Estimates from a network trained on simulations for known or invented materials (not simulated directly):

BeGa$_{8}$Cu$_{4}$As$_{4}$S$_{7}$ (R3) | ML-r²SCAN+rVV10 | predicted band gap 0.96 eV
In0.9375Ga0.0625As0.5625Sb0.4375/Al0.0625Ga0.9375As0.3125Sb0.6875 on InP(001) | ML-HSE06 + spin-orbit coupling (remark: this method failed a lab check) | valence band lineup (In$_{0.9375}$Ga$_{0.0625}$As$_{0.5625}$Sb$_{0.4375}$ measured from Al$_{0.0625}$Ga$_{0.9375}$As$_{0.3125}$Sb$_{0.6875}$) 0.10 eV
Ga$_{2}$SiS$_{5}$ (P1) | ML-DFT-r2SCAN | high-frequency dielectric constant ε$_{∞}$ (r2SCAN) 5.21
AgMg$_{2}$Ni intermetallic (Cmcm) | ML-DFT-r2SCAN | ρ(300 K) 7.4 micro-ohm cm
CdLa2GeN4 (I-42m) | ML-r²SCAN+rVV10 | isotopically pure average lattice thermal conductivity at 300 K (r2SCAN, BTE) 4.9 W m⁻¹ K⁻¹
cubic lithium zinc antimonide | ML-r²SCAN+rVV10 | modulus of elasticity in shear 34.6 GPa
Zn8OSe4S3 (P3m1) | ML-DFT-HSE06 | predicted band gap 1.81 eV
R-3m PdCoO$_{2}$(01-12) on top of 4H SiC(10-10) | ML-r²SCAN+rVV10 with HSE06 band edges (remark: this method failed a lab check) | Φ$_{Bn}$ 1.83 eV
LiNiCr(PO$_{4}$)$_{2}$ (Pmma) | ML-r²SCAN+U | compression modulus 123 GPa
a-Ti$_{86}$Al$_{14}$ | ML-DFT-r2SCAN (remark: a learned potential made the glass) | formation energy -0.02 eV atom⁻¹
K$_{2}$Cd$_{2}$W$_{2}$Te$_{4}$Br$_{3}$Cl$_{3}$ (P3) | ML-r²SCAN+rVV10 | hole effective mass 1.56 m_e
crystalline Y$_{3}$Hf/a-Al$_{2}$O$_{3}$ interface | ML-DFT-r2SCAN (remark: a learned potential made the glass; this method failed a lab check) | metal gate effective work function 3.31 eV
Bi(CN$_{2}$)F (P1) | ML-G0W0 with spin-orbit coupling | predicted band gap 3.24 eV
a-Fe$_{80}$B$_{13}$La$_{7}$ | ML-DFT-r2SCAN (remark: a learned potential made the glass) | formation energy 0.09 eV atom⁻¹
Pb(111)/1L-WSi$_{2}$N$_{4}$ junction | ML-r²SCAN+rVV10 | rigid work of separation 0.31 J m-2
ScRh$_{7}$ intermetallic (Fm-3m) | ML-DFT-r2SCAN | modulus of elasticity in shear 135 GPa
CaIn intermetallic (Pm-3m), (221) face | ML-r²SCAN+rVV10 | surface formation energy 0.87 J m-2
Er$_{2}$Be$_{2}$SiO$_{7}$ (P-42$_{1}$m), (100) face | ML-DFT-r2SCAN (remark: 4f levels left out) | valence band maximum below the vacuum level 6.18 eV
calcium gallium phosphide CaGa$_{2}$P$_{2}$ (P6$_{3}$/mmc) | ML-TASK | predicted band gap 0.85 eV
Ba3Sr2Tl5F25 (P-1) | ML-DFT-HSE06 | electronic dielectric constant 2.57
Ca$_{5}$Zn$_{2}$Ga$_{6}$Cu$_{4}$Si$_{2}$ (R-3) | ML-DFT-r2SCAN | formation energy per atom -0.39 eV atom⁻¹
ordered Hf$_{0.5}$Ti$_{2.5}$In$_{2}$ (P4/mmm) | ML-r²SCAN, from the Fermi surface | mean intraband plasma frequency 2.53 eV
In$_{0.0625}$Al$_{0.375}$Ga$_{0.5625}$As/In$_{0.1875}$Ga$_{0.8125}$As$_{0.8125}$P$_{0.1875}$, strained to GaAs (001) | ML-HSE06 + spin-orbit coupling (remark: this method failed a lab check) | valence band lineup (In$_{0.0625}$Al$_{0.375}$Ga$_{0.5625}$As measured from In$_{0.1875}$Ga$_{0.8125}$As$_{0.8125}$P$_{0.1875}$) -0.15 eV
Sb(01-12)/1L-GeS junction | ML-r²SCAN+rVV10 | rigid work of separation 0.40 J m-2
In(101) deposited on V$_{2}$O$_{5}$(001) | ML-r²SCAN+rVV10 with HSE06 band edges | Φ$_{Bn}$ 0.47 eV
SrPd2Sb2 (I4/mmm), (116) surface | ML-DFT-r2SCAN | workfunction 3.75 eV
CaPo (R-3m), (01-15) surface | ML-r²SCAN+rVV10 | valence band maximum below the vacuum level 4.66 eV
calcium lanthanum oxide Ca$_{2}$LaO$_{3}$ (P6$_{3}$/mmc), (21-30) face | ML-DFT-r2SCAN | workfunction 2.79 eV
BaV2C3 (C2/m) | ML-DFT-r2SCAN | predicted band gap 0.00 eV
Mn15Ni16Sn (Fm-3m) | ML-DFT-r2SCAN | predicted band gap 0.00 eV
HfNb/a-HfSiO$_{4}$ interface | ML-DFT-r2SCAN (remark: a learned potential made the glass) | unrelaxed work of adhesion 2.75 J m-2
P6$_{3}$/mmc Tl(10-11)/R-3m Bi$_{2}$GeTe$_{4}$(0001) interface | ML-r²SCAN+rVV10 (remark: this method failed a lab check) | interface separation energy 0.46 J m-2